Machine-learning estimates, not calculations

According to ML-r2SCAN+rVV10, F-43m InSb(110) on F-43m ScPtSb(100) has a work per unit area to separate the interface into two free surfaces of 1.14 J/m².

At the ML-r2SCAN+rVV10 level, I222 Ag2BaSnSe4(001) on F-43m TiNiSn(110) shows a work per unit area to separate the interface into two free surfaces of 1.8 J/m².

According to ML-r2SCAN+rVV10, YAg(110) on a chromium monoboride (010) substrate has a work per unit area to separate the interface into two free surfaces of 3.37 J/m².

At the ML-r2SCAN+rVV10 level, copper(111) on a tungsten carbide (10-10) substrate shows a work per unit area to separate the interface into two free surfaces of 3.62 J/m².

According to ML-r2SCAN+rVV10, Ag5SbS4(110) on a silver indium selenide (101) substrate has a work per unit area to separate the interface into two free surfaces of 0.46 J/m².

At the ML-r2SCAN+rVV10 level, the niobium(110)–β-YF3-type yttrium fluoride (111) interface (remark: this method failed a lab check: a work of adhesion's change between two substrates) shows a reversible work per unit area to separate the interface into two free surfaces of 0.95 J/m².

According to ML-r2SCAN+rVV10, platinum(II) sulfide (001) on a monoclinic bismuth vanadate (010) substrate has a work per unit area to separate the interface into two free surfaces of 0.44 J/m².

According to ML-r2SCAN+rVV10, Pnma Pd3B(001) on P-4m2 HgCdTe2(100) [zincblende (110)] (remark: this method failed a lab check: work of separation) has a work per unit area to separate the interface into two free surfaces of 1.31 J/m².

According to ML-r2SCAN+rVV10, NdPt2(110) on a manganese(II) fluoride (100) substrate (remark: this method failed a lab check: work of separation) has a work per unit area to separate the interface into two free surfaces of 1.73 J/m².

At the ML-r2SCAN+rVV10 level, Pt2Te3(0001) on a platinum(II) sulfide (100) substrate (remark: this method failed a lab check: work of separation) shows a work per unit area to separate the interface into two free surfaces of 1.1 J/m².

At the ML-r2SCAN+rVV10 level, Fm-3m Co2MnGa(111) on Fd-3m Si(111) (remark: this method failed a lab check: work of separation) shows a work per unit area to separate the interface into two free surfaces of 4.1 J/m².

At the ML-r2SCAN+rVV10 level, beryllium(0001) on a Cu2SnTe3(010) substrate shows a work per unit area to separate the interface into two free surfaces of 0.98 J/m².

At the ML-r2SCAN+rVV10 level, copper(100) on a silver iodide (100) substrate (remark: this method failed a lab check: work of separation) shows a work per unit area to separate the interface into two free surfaces of 1.01 J/m².

At the ML-r2SCAN+rVV10 level, Fm-3m HoTe(100) on F-43m CdSe(100) (remark: this method failed a lab check: work of separation) shows a work per unit area to separate the interface into two free surfaces of 1.08 J/m².

At the ML-r2SCAN+rVV10 level, holmium monosulfide (100) on a trimolybdenum silicide (100) substrate shows a work per unit area to separate the interface into two free surfaces of 2.09 J/m².

According to ML-r2SCAN+rVV10, P4/nmm LaSF(001) on R-3 NaBiO3(0001) has a work per unit area to separate the interface into two free surfaces of 0.24 J/m².